ML estimates for materials that may not exist.

| Crystal | Symmetry | Theory | Remark | Highest Γ-point phonon frequency [1/cm] |
|---|---|---|---|---|
| Ag3NbP3S | R3m | ML-DFT-r2SCAN | without LO-TO splitting | 443 |
| CrYLaO6 | No. 1 | ML-DFT-r2SCAN | without LO-TO splitting | 918 |
| inverse spinel Fe2MgO4 | No. 74 | ML-r²SCAN+U | without LO-TO splitting | 699 |
| SnCoNiS4 | No. 74 | ML-DFT-r2SCAN | without LO-TO splitting | 366 |
| NbCuHAu5Se5 | No. 60 | ML-r²SCAN+rVV10 | without LO-TO splitting | 967 |
| CuBa5Rb4Te2O12 | No. 2 | ML-DFT-r2SCAN | without LO-TO splitting | 664 |
| Zn2HfSn | Fm-3m | ML-DFT-r2SCAN | without LO-TO splitting | 176 |
| Zn3Ni2Pt5Rh4Au4 | Pm | ML-DFT-r2SCAN | without LO-TO splitting | 241 |
| InCr2SbAs2O12 | No. 2 | ML-r²SCAN+U | without LO-TO splitting | 825 |
| Sr9Ca4Sn2H36Ir6 | P-3m1 | ML-DFT-r2SCAN | without LO-TO splitting | 2115 |
| NiAs2O6 | No. 199 | ML-r²SCAN+U | without LO-TO splitting | 893 |
| HfTl2Se3 | No. 11 | ML-r²SCAN+rVV10 | without LO-TO splitting | 204 |
| Al2MgCaRa4B2O12 | No. 166 | ML-DFT-r2SCAN | without LO-TO splitting | 1107 |
| MgCo2As2O8 | No. 2 | ML-r²SCAN+U | without LO-TO splitting | 887 |
| Ba2CaAl6O12 | R-3c | ML-DFT-r2SCAN | without LO-TO splitting | 972 |
| CoYSr2O5 | No. 12 | ML-r²SCAN+U | without LO-TO splitting | 697 |
| Nd8Ca6S9O9 | No. 148 | ML-DFT-HSE06 | without LO-TO splitting | 534 |
| LiHg2AlS4 | I-4 | ML-DFT-r2SCAN | without LO-TO splitting | 451 |
| Y12Pr3TbTe24 | No. 4 | ML-DFT-r2SCAN | without LO-TO splitting | 189 |
| CsNaReS4 | P21/m | ML-r²SCAN+rVV10 | without LO-TO splitting | 483 |
| SrTeSe3 | No. 15 | ML-r²SCAN+rVV10 | without LO-TO splitting | 212 |
| CoEu2CsAtF8 | No. 64 | ML-r²SCAN+U | without LO-TO splitting | 456 |
| Ba4Ta3Fe3BiTe3O9 | Fmmm | ML-DFT-r2SCAN | without LO-TO splitting | 740 |
| Au3PdGa3Zr4Ba6 | No. 6 | ML-DFT-r2SCAN | without LO-TO splitting | 218 |
| VInZnF6 | No. 5 | ML-r²SCAN+U | without LO-TO splitting | 514 |
| InFeLa2O6 | No. 14 | ML-r²SCAN+U | without LO-TO splitting | 643 |
| Sr3SbTaO7 | No. 25 | ML-r²SCAN+U | without LO-TO splitting | 818 |
| In2ScF9 | No. 164 | ML-DFT-r2SCAN | without LO-TO splitting | 646 |
| YSb3O9 | No. 62 | ML-DFT-r2SCAN | without LO-TO splitting | 828 |
| Nb3CaO6 | No. 71 | ML-DFT-r2SCAN | without LO-TO splitting | 689 |
| PdAlAgO3 | No. 12 | ML-DFT-r2SCAN | without LO-TO splitting | 749 |
| C6H6IKO4S | No. 14 | ML-DFT-r2SCAN | without LO-TO splitting | 3304 |